Surrogate-model predictions

formula & theory & remark & work of separation [J/m²] \\
\hline
LaPd$_3$(100) (Pm-3m)/TiPtGe(100) (F-43m) & ML-r²SCAN+rVV10 & this method failed a lab check: work of separation & 3.07 \\
MgB$_2$(10-10) (P6/mmm)/LaCd(111) (Pm-3m) & ML-r²SCAN+rVV10 & - & 2.99 \\
α-cristobalite-type SiO$_2$(001) covered by Pb(001) & ML-r²SCAN+rVV10 & this method failed a lab check: a work of adhesion's change between two substrates & 0.8 \\
4H SiC(11-20) on C2/c YNbO4(010) & ML-r²SCAN+rVV10 & - & 2.62 \\
KI(100) (Fm-3m)/BaSiF$_6$(10-10) (R-3m) & ML-r²SCAN+rVV10 & - & 0.27 \\
Ac(100) (Fm-3m)/CoPt(001) (P4/mmm) & ML-r²SCAN+rVV10 & - & 3.15 \\
SrTiN$_2$(001) (P4/nmm)/BaSnO$_3$(100) (Pm-3m) & ML-r²SCAN+rVV10 & - & 1.47 \\
Cmce BaSiN2(010) on F-43m BeTe(100) & ML-r²SCAN+rVV10 & - & 0.56 \\
Ir(110) (Fm-3m)/LiPd(10-11) (P-6m2) & ML-r²SCAN+rVV10 & - & 3.62 \\
MgCu$_2$(100) (Fd-3m)/LiCl(100) (Fm-3m) & ML-r²SCAN+rVV10 & this method failed a lab check: work of separation & 0.46 \\
Ti$_3$Al(0001) (P6$_3$/mmc)/SrHCl(001) (P4/nmm) & ML-r²SCAN+rVV10 & this method failed a lab check: work of separation & 0.69 \\
N-terminated Ta$_2$N(0001) covered by Sr(111) & ML-r²SCAN+rVV10 & this method has passed no lab check, and failed one on pairs that react & 2.33 \\
Zr$_2$InN(0001) (P6$_3$/mmc)/Rh(110) (Fm-3m) & ML-r²SCAN+rVV10 & - & 5.44 \\
C(0001) (P6$_3$/mmc)/Pt$_6$Si$_5$(001) (P2$_1$/m) & ML-r²SCAN+rVV10 & - & 0.44 \\
YbIn(100) (Pm-3m)/MoS$_2$(0001) (P6$_3$/mmc) & ML-r²SCAN+rVV10 & this method failed a lab check: work of separation & 1.52 \\
Cmcm ZrTe5(010) on I4/mmm Bi2O2Te(101) & ML-r²SCAN+rVV10 & this method failed a lab check: work of separation & 0.28 \\